# Learned estimates of DFT results for real and hypothetical materials

HfTeS [R3m, no. 160] / ML-r²SCAN+rVV10 / interband ε2 (3 eV) 4.29
Mg4NiRh3 [P4/mmm] / ML-r2SCAN / interband ε2 (3 eV) 8.2
VTaMoGa [P4mm, no. 99] / ML-r2SCAN / interband ε2 (3 eV) 23.6
IrGaRh [F-43m, no. 216] / ML-r2SCAN / interband ε2 (3 eV) 10.3
VNi12Pt23W7 [P4/mmm, no. 123] / ML-r2SCAN / interband ε2 (3 eV) 19.5
Sc3Au4Ge4 [Immm, no. 71] / ML-r2SCAN / interband ε2 (3 eV) 18.9
La2Ir3AgAl4 [P-4m2, no. 115] / ML-r2SCAN / interband ε2 (3 eV) 12.3
Ta4AlP [P4/mcc, no. 124] / ML-r2SCAN / interband ε2 (3 eV) 18.7